Neither calculated nor measured, every value below is a machine-learned model's estimate of what the named method would find. Some random noise has been added.

ML-estimated r2SCAN | Au(111) on MoN-ended MoN(11-20) (δ-MoN type) with a sheet density of 1.2e15 Cl atoms per cm² trapped beneath the film (remark: not checked against measurements) | relaxed adhesion energy (work per area to split the interface, minimized over which surface keeps the impurity) | 0.6 J/m^2
When the interface between Rh(111) and WO3(010) (monoclinic tungsten trioxide type) containing 9.0 atoms of H per square nanometre (remark: this method failed a lab check: a work of adhesion's change between two substrates) is treated with ML-estimated r2SCAN+rVV10, the relaxed interfacial work of separation is 0.67 J/m^2.
We report the ML-estimated r2SCAN film-substrate work of separation (including relaxation, with the impurity remaining on the surface where it is more stable) for an overlayer of Rh(111) on BeAl2O4(100) (olivine type) with a sheet density of 1.3e15 Al atoms per cm² at the buried interface (remark: not checked against measurements) as about 1.29 J/m^2.
Density functional theory with ML-estimated r2SCAN+rVV10 puts the relaxed adhesion energy (work per area to split the interface, minimized over which surface keeps the impurity) for Cr(110)/GeO2(110) (rutile structure) with a sheet density of 8.4e14 O atoms per cm² between film and substrate (remark: this method failed a lab check: a work of adhesion's change between two substrates) at 1.0 J/m^2.
Turning to W(110) on NaF(001) (rock salt type) with B at 0.17 monolayer coverage between them (remark: this method failed a lab check: a work of adhesion's change between two substrates), the ML-estimated r2SCAN+rVV10 relaxed interfacial work of separation amounts to 0.55 J/m^2.
With ML-estimated r2SCAN+rVV10, the relaxed work of adhesion for Pd(111)/TiN(001) (rock salt type) with S at 2/3 monolayer coverage between film and substrate (remark: this method has passed no lab check, and failed one on pairs that react) is about 1.4 J/m^2.
The predicted work of separation (relaxed separated slabs minus the joined interface, per unit area, with the impurity on its preferred side) for NbB(010) (CrB type) coated with TiN(001), with 9.6e14 atoms/cm² of F at the boundary (remark: not checked against measurements), using ML-estimated r2SCAN, is 0.8 J/m^2.
Density functional theory with ML-estimated r2SCAN puts the relaxed separation work for K(110)/TaN(110) (rock salt structure) with O at a dose of 9.0e14 cm^-2 between film and substrate (remark: not checked against measurements) at 1.4 J/m^2.
For Na(110) on TiSi2(001) (C54 structure) with 1.12 ML of F where the two meet (remark: not checked against measurements), we find the ML-estimated r2SCAN work of separation (relaxed separated slabs minus the joined interface, per unit area, with the impurity on its preferred side) to be about 0.47 J/m^2.
The ML-estimated r2SCAN+rVV10 prediction for the relaxed separation work (lower of the values for leaving the impurity on the film or on the substrate) of the V(110)-on-Y2O3(110) (bixbyite type) interface carrying N impurities at 6.3e14 cm⁻² (remark: this method failed a lab check: a work of adhesion's change between two substrates) is 1.5 J/m^2.
In the case of the Al3Sc(111)-on-SiC(11-20) (4H structure) interface carrying F at 0.19 monolayer coverage (remark: this method failed its lab check), the separation energy per unit area (after relaxation, impurity kept on the side that minimizes the energy) from ML-estimated r2SCAN+rVV10 is about 2.1 J/m^2.
The ML-estimated r2SCAN value of the impurity-modified work of separation for Au(001) bonded to CoSi(110) (FeSi type) with Ti at a coverage of 2/3 ML in between (remark: not checked against measurements) is about 3.04 J/m^2.
In ML-estimated r2SCAN+rVV10, the work of separation (relaxed separated slabs minus the joined interface, per unit area, with the impurity on its preferred side) associated with an overlayer of Cu(111) on Mo2N(001) (anti-anatase type) with H at 0.15 monolayer coverage at the buried interface (remark: this method has passed no lab check, and failed one on pairs that react) is 2.74 J/m^2.
Density functional theory with ML-estimated r2SCAN+rVV10 puts the interfacial work of separation for an interface holding C at 0.66 monolayer coverage between Pd(111) and BaO(001) (rock salt type) (remark: this method failed a lab check: a work of adhesion's change between two substrates) at 1.93 J/m^2.
